Properties predicted by machine learning (not simulated directly):

CsSnInTe₃ in P3m1, No. 156 | ML-r2SCAN+rVV10 | B_0 30.1 GPa
TlSrVO₄ in P2₁2₁2₁, No. 19 | ML-HSE | predicted bandgap 4.41 eV
W7Sb8Se14 in P3 | ML-HSE06 with spin-orbit coupling where it matters, over all directions | electron effective mass 0.49 mₑ
Ba₄Sr₄CaNpSi₄ in P4mm, No. 99 | ML-r²SCAN | predicted bandgap 0.00 eV
(111)-oriented Hf₂RuAu₃ surface in P4mm, No. 99 | ML-r²SCAN | workfunction 4.23 eV
Fm-3m NaH (100) grown on Pna2₁ BeSiN₂ (010) | ML-r2SCAN+rVV10 (remark: this method failed a lab check) | W_sep 1.32 J m-2
MgHf₂Ta₂C₂ in P-3m1, No. 164 | ML-r²SCAN | predicted bandgap 0.00 eV
1L WSi₂N₄ supported on TiN (100) | ML-r2SCAN+rVV10 with HSE06 band edges (remark: this method failed a lab check) | n-type Schottky barrier height 0.08 eV